## K₂Mg₂O₃ [P2₁/c, #14]
ML-r2SCAN+U results
net magnetization: 0.000 μ_B/atom

## C₂RuU₂ [I4/mmm, #139]
ML-r2SCAN meta-GGA results
Fermi velocity v_F (rms): 2.63 ×10⁵ m/s

## Mg9Sc6Ti2Ni4Ag3 [P4/nmm]
ML-r2SCAN meta-GGA results
ε″ (interband, 5 eV): 4.80

## Cl₆InSnV [Cm, #8]
ML-r2SCAN+U+rVV10 and HSE06 results
lattice contribution to the permittivity ε_latt: 12.9